# ML estimates for real and hypothetical materials (not simulated directly)

We ran ML-r2SCAN meta-GGA on the V3Ge–GaAs (100) interface and found that its interface energy E_int is 0.87 J/m2.
We ran ML-r2SCAN meta-GGA on Mo2B on Si(111) and found that its interface energy E_int is 1.17 J/m2.